Neural-network predictions for possibly hypothetical materials (not calculations)

We ran ML-r2SCAN with HSE06's shift on melt-quenched amorphous (Al2O3)0.361(BaO)0.34(TiO2)0.299 (remark: a learned potential made the glass; this method failed a lab check) and found that its predicted Tauc optical gap is 4.80 eV.
When melt-quenched amorphous (TiO2)0.5(HfO2)0.25(ZrO2)0.2(TeO2)0.05 is calculated with ML-r2SCAN with HSE06's shift (remark: a learned potential made the glass; this method failed a lab check), the predicted Tauc optical gap is 4.09 eV.
When melt-quenched amorphous (SiO2)0.684(B2O3)0.283(Li2O)0.033 is calculated with ML-r2SCAN with HSE06's shift (remark: a learned potential made the glass; this method failed a lab check), the predicted Tauc optical gap is 8.04 eV.
When melt-quenched amorphous (HfO2)0.52(SiO2)0.35(SrO)0.13 is calculated with ML-r2SCAN with HSE06's shift (remark: a learned potential made the glass; this method failed a lab check), the predicted Tauc optical gap is 5.88 eV.